Output of a DFT surrogate for real and hypothetical materials (not simulated directly).

compound	space group	system	method	remark	result
bilayer PdTeS	-	-	ML-r²SCAN+rVV10	this method failed a lab check	separation energy per unit area 0.55 J/m²
CrCoTeO$_{6}$	P2$_{1}$2$_{1}$2, orthorhombic	-	ML-r²SCAN+U	-	predicted VBM–CBM gap 1.5 eV
Sn-ended CaSnO$_{3}$(010) (orthorhombic perovskite structure)/Mo(110) interface	-	-	ML-r²SCAN+rVV10	this method failed a lab check	interface separation energy 3.1 J/m²
Al$_{2}$Mg$_{13}$O$_{16}$ (001) surface	C2/m, monoclinic	from the bulk band edges	ML-HSE06 hybrid DFT	-	ionization energy 6.8 eV